Estimates, from a fitted model

For each compound: ML-estimated relative permittivity; ML-estimated Debye temperature [kelvin]; ML-estimated room-temperature thermal conductivity [W/(m K)]; ML-estimated point of fusion [K]; ML-estimated ΔH_f [eV/atom]
Ba1.9Ca0.1GdNbCe0.018O6.036 43.7 403 2.38 2400 -3.4
ScTaNO5 23.5 413 3.31 1700 -2.6
Sr3NdSb3O12 15.0 460 1.71 1900 -2.6
HfWO4 20.1 442 5.2 2100 -2.9
zinc beryllium phosphide ZnBe2P2 15.4 550 8.3 1700 -0.44
Fe2SnCl6O 6.7 199 1.10 700 -1.2
Ba3LaSb3O12 (R-3) 16.5 382 1.69 1900 -2.6
BiSbOSe2 (R-3m) 183 189 0.92 960 -0.65
Ta4SiS8 14.2 306 2.56 1800 -1.1
magnesium beryllium oxide Mg0.42Be0.58O 8.7 1017 33.8 2300 -3.1
GaSe0.5Te0.5 10.3 193 7.7 1100 -0.68
strontium lanthanum niobium oxide Sr2LaNbO6 32.7 399 1.70 2400 -3.3
LiAg3P2S6 9.0 226 0.496 900 -0.44
rubidium chromium platinum bromide Rb2CrPtBr7 6.7 132 0.58 790 -1.2
K2EuAsWO8 10.0 295 2.12 1400 -2.4
cobalt tungsten molybdenum oxide CoWMoO6 19.0 437 4.04 1600 -2.0